Machine-learning estimates, not calculations

Calculations on migration of the Mn<sub>Zn</sub>–Va<sub>Zn</sub> pair in zinc oxide (+1 charge state) with surrogate r2SCAN yield a migration barrier of 1.57 eV.
Calculations on a La<sub>Zr</sub>-N<sub>i</sub> pair in m-zirconium dioxide with ML-estimated HSE06 yield an E<sub>b</sub> (energy cost of separating the pair) for E<sub>F</sub> at the CBM of -0.06 eV.
With ML-estimated HSE06, we obtain for a N<sub>O</sub>-Ni<sub>i</sub> pair in monoclinic hafnia [P2<sub>1</sub>/c] an E<sub>b</sub> (energy cost of separating the pair) for N<sub>O</sub> (q = -1) + Ni<sub>i</sub> (q = 0) -> (N<sub>O</sub>–Ni<sub>i</sub>) (q = -1) of 0.4 eV.
With ML-estimated HSE06, we obtain for F on As's site next to a vacancy of As in zinc-blende AlAs [F-43m] (remark: shallow levels aren't counted) an acceptor ionization energy (0/−) of 1.38 eV.
With ML-estimated HSE06, we obtain for a Ba<sub>Y</sub>-Va<sub>Y</sub> pair in C-type yttria an E<sub>b</sub> (energy cost of separating the pair) for neutral pair from neutral constituents of 1.49 eV.
Calculations on a C<sub>Ga</sub>-F<sub>i</sub> pair in gallium nitride with ML-estimated HSE06 yield an E<sub>b</sub> (energy cost of separating the pair) for E<sub>F</sub> at midgap of 1.48 eV.
With surrogate HSE06, we obtain for Ge on Si's site next to P on Si's site in β-Si3N4 [P63/m] an E<sub>b</sub> (energy cost of separating the pair) for Ge<sub>Si</sub> (q = -2) + P<sub>Si</sub> (q = -3) -> (Ge<sub>Si</sub>–P<sub>Si</sub>) (q = -5) of -1.52 eV.
Calculations on a Ca<sub>Al</sub>-Mn<sub>Al</sub> pair in aluminum nitride with ML-HSE06 yield an E<sub>b</sub> (energy cost of separating the pair) for neutral pair from neutral constituents of 1.13 eV.
With surrogate HSE06, we obtain for Si on C's site next to vanadium (V, which isn't a vacancy) on C's site in C [Fd-3m] (remark: shallow levels aren't counted) an acceptor ionization energy (0/−) of 3.92 eV.
With ML-HSE06, we obtain for a B<sub>In</sub>-Be<sub>In</sub> pair in bixbyite indium(III) oxide (remark: shallow levels aren't counted) an acceptor ionization energy (0/−) of 1.48 eV.
With ML-HSE06, we obtain for a La<sub>B</sub>-S<sub>N</sub> pair in boron nitride [F-43m] an E<sub>b</sub> (energy cost of separating the pair) for E<sub>F</sub> at the CBM of 0.2 eV.
With estimated HSE06, we obtain for a C<sub>As</sub>-Li<sub>Ga</sub> pair in gallium arsenide an E<sub>b</sub> (energy cost of separating the pair) for neutral pair from neutral constituents of 0.26 eV.
With ML-predicted r2SCAN, we obtain for migration of the Ag<sub>Al</sub>–Va<sub>Al</sub> pair in θ-aluminum oxide [C2/m] (-5 charge state) a migration barrier of 2.19 eV.
With ML-r2SCAN, we obtain for migration of the Cl<sub>O</sub>–Va<sub>O</sub> pair in magnesium oxide (+1 charge state) a migration barrier of 4.63 eV.
With ML-estimated r2SCAN, we obtain for diffusion of interstitial phosphorus in 3C-silicon carbide [F-43m] (+3 charge state) a migration barrier of 2.54 eV.
Calculations on a B<sub>La</sub>-N<sub>O</sub> pair in hexagonal lanthana [P-3m1] with estimated HSE06 yield an E<sub>b</sub> (energy cost of separating the pair) for B<sub>La</sub> (q = 0) + N<sub>O</sub> (q = +5) -> (B<sub>La</sub>–N<sub>O</sub>) (q = +5) of 2.46 eV.